Machine-learning estimates, not calculations

## cubic Fe(110) grown on antifluorite K2Te(110)
ML-r2SCAN+rVV10 results
remark: this method failed a lab check: work of separation
ideal work of separation (W_sep): 0.9 J/m2

## KTaO3(110)–Sr(001) interface
ML-r2SCAN+rVV10 results
remark: this method failed a lab check: a work of adhesion's change between two substrates
separation work: 1.1 J/m2

## zinc-blende ZnTe(100) grown on orthorhombic Sr3As4(110)
ML-r2SCAN+rVV10 results
ideal work of separation (W_sep): 0.7 J/m2

## cubic CeO2(111) grown on trigonal PtS2(0001)
ML-r2SCAN+rVV10 results
ideal work of separation (W_sep): 0.4 J/m2

## P6/mmm TiB2(10-12) on Fd-3m Si(100)
ML-r2SCAN+rVV10 results
remark: this method failed a lab check: work of separation
ideal work of separation (W_sep): 3.4 J/m2

## PbWO4(001)–Y(0001) interface
ML-r2SCAN+rVV10 results
remark: this method failed a lab check: a work of adhesion's change between two substrates
separation work: 2.1 J/m2

## bcc Li(110) grown on orthorhombic NbB(111)
ML-r2SCAN+rVV10 results
ideal work of separation (W_sep): 2.2 J/m2

## P6/mmm YCo5(10-10) on I4/mmm TiAl3(101)
ML-r2SCAN+rVV10 results
ideal work of separation (W_sep): 4.6 J/m2

## P42/mnm CrO2(100) on Fm-3m TiN(100)
ML-r2SCAN+rVV10 results
ideal work of separation (W_sep): 3 J/m2

## orthorhombic TiSi(001) grown on fcc Cu(111)
ML-r2SCAN+rVV10 results
ideal work of separation (W_sep): 2.9 J/m2

## BaO-terminated BaZrO3(001)–Ca(111) interface
ML-r2SCAN+rVV10 results
remark: this method failed a lab check: a work of adhesion's change between two substrates
separation work: 0.9 J/m2

## rutile RuO2(100) grown on α-W(100)
ML-r2SCAN+rVV10 results
ideal work of separation (W_sep): 4.8 J/m2

## orthorhombic Ta5B6(010) grown on L12 NbIr3(110)
ML-r2SCAN+rVV10 results
ideal work of separation (W_sep): 6.1 J/m2

## δ-Ni2Si(101) grown on tetragonal Ta2B(101)
ML-r2SCAN+rVV10 results
ideal work of separation (W_sep): 4.6 J/m2

## A15 Nb3Te(111) grown on fcc Pd(111)
ML-r2SCAN+rVV10 results
ideal work of separation (W_sep): 4.3 J/m2

## orthorhombic Pd3Te2(010) grown on hexagonal NbAu2(10-10)
ML-r2SCAN+rVV10 results
ideal work of separation (W_sep): 3.4 J/m2

## L21 Co2MnAl(111) grown on FeB-type ZrGe(001)
ML-r2SCAN+rVV10 results
ideal work of separation (W_sep): 3.9 J/m2

## orthorhombic SrNbO3(010) grown on tetragonal TaAs(001)
ML-r2SCAN+rVV10 results
ideal work of separation (W_sep): 3.3 J/m2

## orthorhombic PbCl2(101) grown on monoclinic As2Se3(010)
ML-r2SCAN+rVV10 results
ideal work of separation (W_sep): 0.4 J/m2

## fluorite-type PtIn2(111) grown on hexagonal Nb2GaC(0001)
ML-r2SCAN+rVV10 results
ideal work of separation (W_sep): 3 J/m2

## Cmc21 Si2N2O(100) on I4/mmm Li2CN2(101)
ML-r2SCAN+rVV10 results
ideal work of separation (W_sep): 2.3 J/m2

## orthorhombic Zr2Se(010) grown on InSe(0001) [P-6m2]
ML-r2SCAN+rVV10 results
remark: this method failed a lab check: work of separation
ideal work of separation (W_sep): 1.7 J/m2

## Pm-3n V3Sb(111) on P63/mmc MoSe2(0001)
ML-r2SCAN+rVV10 results
remark: this method failed a lab check: work of separation
ideal work of separation (W_sep): 1.2 J/m2

## orthorhombic Hf3AlN(010) grown on CaCu5-type ThIr5(11-21)
ML-r2SCAN+rVV10 results
ideal work of separation (W_sep): 5.5 J/m2

## hexagonal NbB2(10-11) grown on hexagonal Ho(10-10)
ML-r2SCAN+rVV10 results
ideal work of separation (W_sep): 3.3 J/m2

## Fm-3m HfN(100) on I4/mmm Ba2PbO4(001)
ML-r2SCAN+rVV10 results
remark: this method failed a lab check: work of separation
ideal work of separation (W_sep): 3.2 J/m2

## ReB2(11−20)–Ta(110) interface
ML-r2SCAN+rVV10 results
remark: this method has passed no lab check, and failed one on pairs that react
separation work: 5.8 J/m2

## L21 Co2FeAl(111) grown on hexagonal NiSb(0001)
ML-r2SCAN+rVV10 results
ideal work of separation (W_sep): 4.9 J/m2

## rhombohedral Pd20Te7(11-20) grown on tetragonal NbAs(103)
ML-r2SCAN+rVV10 results
ideal work of separation (W_sep): 2 J/m2

## cubic LaMg(111) grown on fcc Pt(100)
ML-r2SCAN+rVV10 results
ideal work of separation (W_sep): 4.5 J/m2

## trigonal IrGe4(0001) grown on hexagonal K3Bi(10-10)
ML-r2SCAN+rVV10 results
remark: this method failed a lab check: work of separation
ideal work of separation (W_sep): 1 J/m2

## rutile RuO2(101) grown on orthorhombic AlInN2(010) [wurtzite (10-10)]
ML-r2SCAN+rVV10 results
remark: this method failed a lab check: work of separation
ideal work of separation (W_sep): 1.2 J/m2